Surrogate-model predictions

[surrogate HSE06 hybrid DFT] monoclinic HfO₂, Reᵢ diffusion, charge state +3: migration barrier = 3.19 eV
[ML-predicted HSE06 hybrid DFT] monoclinic ZrO2 (space group P21/c), N on O's site next to W on Zr's site (remark: shallow levels aren't counted): (0/−1) CTL above the VBM = 4.05 eV
[surrogate HSE06 hybrid DFT] Si, defect pair of substitutional Sb and a Cu interstitial defect (Sb_{Si}–Cuᵢ): pair binding energy (isolated defects minus complex) for Sb_{Si}⁺¹ + Cuᵢ⁰ → (Sb_{Si}–Cuᵢ)⁺¹ = 0 eV
[surrogate HSE06 hybrid DFT] h-BN (space group P6₃/mmc), defect pair of substitutional In on the B site and substitutional P on the N site (In_{B}–P_{N}) (remark: shallow levels aren't counted): (0/−1) CTL above the VBM = 4.59 eV
[ML-predicted HSE06 hybrid DFT] alpha-Al2O3 (space group R-3c), Ag on Al's site next to Al on O's site (remark: shallow levels aren't counted): (−2/−3) CTL above the VBM = 6.05 eV
[surrogate r2SCAN meta-GGA] aluminum nitride AlN, Cᵢ diffusion, charge state 0: migration barrier = 1.72 eV
[ML-HSE06 hybrid DFT] alpha-quartz SiO2 (space group P3221), vacancy of Si next to interstitial C (remark: shallow levels aren't counted): (−2/−3) CTL above the VBM = 7 eV
[ML-estimated HSE06 hybrid DFT] gallium nitride GaN, Crᵢ diffusion, charge state +2: migration barrier = 1.57 eV
[estimated HSE06 hybrid DFT] alpha-BeO, defect pair of substitutional N on the O site and substitutional Re on the Be site (N_{O}–Re_{Be}) (remark: shallow levels aren't counted): (−2/−4) CTL above the VBM = 9.24 eV
[ML-estimated HSE06 hybrid DFT] Ge, defect pair of substitutional F and a Cr interstitial defect (F_{Ge}–Crᵢ) (remark: shallow levels aren't counted): (0/−1) CTL above the VBM = 0.71 eV
[ML-predicted HSE06 hybrid DFT] HfZrO4 (space group Pc), vacancy of O next to interstitial Be, an ordered alloy: pair binding energy (isolated defects minus complex) for v_{O}⁰ + Beᵢ⁰ → (v_{O}–Beᵢ)⁰ = 1.1 eV
[ML-predicted r2SCAN meta-GGA] GaSb (space group F-43m), Mo migration by the interstitial mechanism, zinc-blende, charge +3: migration barrier = 1.46 eV